VGaO4 in Pnc2 was studied in ML-r2SCAN, where its bulk modulus B equals 195 GPa.

the AlF3(10−10) (rhombohedral trifluoride structure)–Y(0001) interface was studied in ML-r²SCAN+rVV10 with HSE06 band edges, where its n-SBH equals 2.74 eV.

the BeO(11−20) (wurtzite structure)–Cu(111) interface was studied in ML-r²SCAN+rVV10 (remark: this method failed a lab check), where its work of separation W_sep equals 0.64 J/m2.

Fm-3m Ag(100) on top of Pnnm FeP2(001) was studied in ML-r²SCAN+rVV10 (remark: this method failed a lab check), where its work of separation W_sep equals 2.11 J/m2.

Within ML-r2SCAN, TiMg2Nd2SO10 in P-1 is found to have an effective mass (holes) of 5.6 m_0.

Within ML-r2SCAN, Cs2AmO2F4 in C2/m is found to have a shear modulus μ of 10.7 GPa.

Within ML-HSE06, Cl on the O site (Cl_O) in Bi3O2S3 in I4/mmm (remark: further charges may be stable) is found to have a (1+/0) charge transition level above the VBM of 0.84 eV.

Within ML-r²SCAN+D3, amorphous Ta21Ga5Te11Se63 (remark: a learned potential made the glass) is found to have a formation energy of -0.58 eV atom⁻¹.

the (100) Pt4SrGe2 surface in P42/mnm was studied in ML-r2SCAN, where its workfunction equals 2.82 eV.

Ca2SeS in P-4m2 was studied in ML-r²SCAN+rVV10, where its shear modulus μ equals 8.8 GPa.

Within ML-r2SCAN, the (011) Ti21Ge11 surface in Amm2 is found to have a surface energy γ of 1.94 J/m2.

Ga in dilute solid solution in Ni in P63/mmc was studied in ML-r2SCAN, where its solution enthalpy referenced to the pure solute element equals -0.96 eV.